Estimates for ideal, clean interfaces

Ta2N(10-10) covered by Ta2Te3(20-1); ML-predicted r2SCAN+rVV10; work per unit area to separate the interface into two free surfaces 1.53 J/m2
HfSiS(001) covered by CuSe2(010); ML-predicted r2SCAN+rVV10; work per unit area to separate the interface into two free surfaces 0.31 J/m2
Si(100) covered by SrCN2(11-20); ML-predicted r2SCAN+rVV10; work per unit area to separate the interface into two free surfaces 1.15 J/m2
CdBr2(0001) [4H polytype] covered by Tm(0001); ML-predicted r2SCAN+rVV10 (remark: this method failed a lab check: work of separation); work per unit area to separate the interface into two free surfaces 1.13 J/m2